Values estimated by a neural network for possibly hypothetical materials (not simulated directly):

[ML-r2SCAN+rVV10] GaCuTeS [R3m] (remark: probably metallic, and in good metals electrons carry most of the heat): minimum lattice thermal conductivity = 0.594 W/(m K)
[ML-r2SCAN+U] MnLuBO5 [P21/c]: largest atomic moment = 2.56 μB
[ML-r2SCAN] Pt11Ru3Ga12In2 [F-43m]: permittivity at 633 nm (ε2) = 18.9
[ML-r2SCAN+rVV10] PN4H8Cl [Pbcn]: hole mass (along c) = 5.1 m_e